## Co$_{4}$Zr$_{3}$Ga [R-3]
ML-r2SCAN results
interband ε2 (0.75 eV): 25.6